nickel(001)/beryllium aluminate (101) (olivine structure) interface / ML-r²SCAN+rVV10 with HSE06 band edges / Schottky barrier height for electrons 4.55 eV
molybdenum phosphide contact to zinc sulfide (110) / ML-r²SCAN / specific interfacial energy 1.51 J/m^2
a-La–Y–Al–Sr–O–N (15.5 at.% La, 14.6 at.% Y, 11.4 at.% Al, 4.1 at.% Sr, 31.1 at.% O and 23.4 at.% N) / ML-r²SCAN (remark: a learned potential made the glass) / DC dielectric constant 21.0
a-In–Sn–Ga–Si–O (13.4 at.% In, 10.8 at.% Sn, 10.1 at.% Ga, 3 at.% Si and 62.8 at.% O) / ML-r²SCAN (remark: a learned potential made the glass) / DC dielectric constant 13.5
orthorhombic Cd2AgF5 [Cmcm], interstitial Ag / ML-r²SCAN with HSE06 band edges (remark: further charges may be stable) / (0/-1) acceptor level above the valence band 2.89 eV
amorphous Ge34As14S35Te17 / ML-r²SCAN+rVV10 (remark: a learned potential made the glass) / density (d) 4.10 g/cm^3
hexagonal ZnSc3Sb2O9 [P6_3/mmc], single Sb ↔ Zn site swap, charge: 0 / ML-r²SCAN / total energy change on exchanging the positions of two nearby atoms 1.34 eV
orthorhombic V2SrO6 [Pnma] / ML-r²SCAN / ε_inf 4.37
Sb(0001) on BaWO4(001) (scheelite structure) / ML-r²SCAN+rVV10 with HSE06 band edges / Schottky barrier height for electrons 2.57 eV
Rh2FeSn [I4/mmm] / ML-r²SCAN / ωp 5.43 eV
cubic CaO [Fm-3m], La substituting for Ca / ML-r²SCAN with HSE06 band edges (remark: further charges may be stable) / (+1/0) donor level above the valence band 5.31 eV
monoclinic Nb3Te2Cl6O7F3 [C2] / ML-HSE / predicted energy gap 4.20 eV
orthorhombic CrYO3 / ML-r²SCAN / ε_inf 5.13
rhombohedral ThSrO3 [R3c] / ML-r²SCANh (remark: without LO-TO splitting) / highest optical phonon frequency at Γ 618 cm-1
orthorhombic TiInMgS4 [Imma], (010)-oriented surface, from the bulk band edges / ML-r²SCAN / valence band maximum below the vacuum level 5.15 eV
cubic CeSeS [F-43m], (110)-oriented surface / ML-r²SCAN+rVV10 / γ_surf 0.68 J/m^2
Ag2BaS2(0001) on a Cs2Se3(110) substrate / ML-r²SCAN+rVV10 with HSE06 band edges / valence band offset of Ag2BaS2 with respect to Cs2Se3 -0.29 eV
tetragonal Ir4Ba5As4Br2F4 [I4/mmm], single F ↔ Ir site swap, charge: 0 / ML-r²SCAN+rVV10 / total energy change on exchanging the positions of two nearby atoms 2.56 eV
ScZrCoAl3 [P-3m1], (0001) surface / ML-r²SCAN / γ_surf 1.80 J/m^2
monoclinic PtY2O5 [C2/m] / ML-r²SCAN / ε_inf 4.89
Rb3Lu(AsO4)2 [P-3m1] / ML-r²SCAN (remark: without LO-TO splitting) / highest optical phonon frequency at Γ 934 cm-1
VPt2 contact to β-Ga2O3(001) / ML-r²SCAN with HSE06 band edges (remark: this method failed a lab check) / Schottky barrier height for electrons 0.41 eV
a-Al–P–Si–K–O (16.3 at.% Al, 8.7 at.% P, 8 at.% Si, 3.3 at.% K and 63.8 at.% O) / ML-r²SCAN+rVV10 (remark: a learned potential made the glass) / energy of formation ΔEf -2.91 eV per atom
triclinic KYbS2O8 [P-1], missing O atom / ML-HSE (remark: further charges may be stable) / (+1/0) donor level above the valence band 1.34 eV
orthorhombic BiPd4La [Cmmm], (110)-oriented surface / ML-r²SCAN / WF 3.85 eV
Pt2Ga3 contact to gallium nitride (000-1) / ML-r²SCAN / specific interfacial energy 1.43 J/m^2
Ag alloyed with Sr (T = 650 K) / ML-r²SCAN / ΔG_seg (bulk → GB) -0.89 eV
Ac3GeS2 [Immm], (101) surface / ML-r²SCAN / γ_surf 0.82 J/m^2
trigonal Pd7FeMg7Sm14CsO44 [P-3m1] / ML-r²SCAN / hole effective mass mp* 5.1 m_e
tetragonal CrLaSrO4 [I4mm] / ML-HSE / predicted energy gap 3.78 eV
tetragonal Tl4Rb3Br11 [I4mm] / ML-r²SCAN+rVV10 / predicted energy gap 0.89 eV
a-Y–Sr–Nb–O–N (31.3 at.% Y, 10 at.% Sr, 4.1 at.% Nb, 29.5 at.% O and 25.1 at.% N) / ML-r²SCAN+rVV10 (remark: a learned potential made the glass) / E-modulus 87 GPa